# Learned estimates of DFT results for known or invented materials

[ML-hybrid DFT (HSE06)] Na6MnBr8 (space group C2/m, #12): electronic permittivity = 2.86
[ML-DFT (r2SCAN)] K2Be3Zn5Te7Se2 (space group I41/acd): electronic permittivity = 6.37